Tb3Ni6Al2 [Im-3m] / ML-DFT-r2SCAN / transverse sound speed: 2.63 km/s
Zn6Si7Tc4Ir3 [C2221] / ML-DFT-r2SCAN / transverse sound speed: 3.26 km/s
La2PdNb3 [Imm2] / ML-DFT-r2SCAN / transverse sound speed: 1.73 km/s
LaAlMg [P63/mmc] / ML-DFT-r2SCAN / transverse sound speed: 3.05 km/s
MgCu5Cr2 [P4/mmm] / ML-DFT-r2SCAN / transverse sound speed: 2.67 km/s
La6Sc3Ga4B24 [R3m] / ML-DFT-r2SCAN / transverse sound speed: 4.60 km/s
La2ZnGa [P4/mmm] / ML-DFT-r2SCAN / transverse sound speed: 2.05 km/s
Sr5ZnGa2 [I4/mcm] / ML-DFT-r2SCAN / transverse sound speed: 1.73 km/s
ordered Cd2In0.5Al2.5 [P4/mmm] / ML-DFT-r2SCAN / transverse sound speed: 1.66 km/s
Hf3Ir2 [I4/mmm] / ML-DFT-r2SCAN / transverse sound speed: 1.84 km/s
Sc3Ta2Mo7 [Immm] / ML-DFT-r2SCAN / transverse sound speed: 2.61 km/s
In2GaFe [R-3m] / ML-DFT-r2SCAN / transverse sound speed: 2.09 km/s
Cd2As2Se6 [R-3] / ML-r²SCAN+rVV10 / transverse sound speed: 1.60 km/s
Nb2CoNiIr2In2 [P-4m2] / ML-DFT-r2SCAN / transverse sound speed: 2.14 km/s
TbCrO3 [Pnma] / ML-r²SCAN+U / transverse sound speed: 3.71 km/s
C13H14OS [P-1] / ML-DFT-r2SCAN / transverse sound speed: 1.95 km/s
Zr2LaGa [Fm-3m] / ML-DFT-r2SCAN / transverse sound speed: 2.02 km/s
Ba2Mg16Zn [R3m] / ML-DFT-r2SCAN / transverse sound speed: 3.01 km/s
Ca12Ag6Sn [Im-3] / ML-DFT-r2SCAN / transverse sound speed: 1.95 km/s
CaNi3Zn2 [P6/mmm] / ML-DFT-r2SCAN / transverse sound speed: 2.98 km/s
AuCuIn [P4/nmm] / ML-DFT-r2SCAN / transverse sound speed: 1.30 km/s
Sr3Mg7Ni4 [P4/mmm] / ML-DFT-r2SCAN / transverse sound speed: 2.31 km/s
YOI [Pmmn] / ML-r²SCAN+rVV10 / transverse sound speed: 2.06 km/s
Mg2Fe3Ir [R-3m] / ML-DFT-r2SCAN / transverse sound speed: 2.94 km/s
Sr2CuAgP2 [P-6m2] / ML-DFT-r2SCAN / transverse sound speed: 2.91 km/s
Ca2FeSeO6 [P-1] / ML-r²SCAN+U / transverse sound speed: 3.40 km/s
Ca2Zn2Si [P-6m2] / ML-DFT-r2SCAN / transverse sound speed: 3.01 km/s
Zr3Ni9W3O26 [P21/c] / ML-r²SCAN+U / transverse sound speed: 3.43 km/s
Y4IrRu3 [P4/mmm] / ML-DFT-r2SCAN / transverse sound speed: 2.41 km/s
C16H14N8S2 [P21/c] / ML-r²SCAN+rVV10 / transverse sound speed: 1.86 km/s
FeGe6Se5S8 [P3m1] / ML-r²SCAN+rVV10 / transverse sound speed: 2.10 km/s
Sr5SnTe6 [C2/m] / ML-r²SCAN+rVV10 / transverse sound speed: 2.15 km/s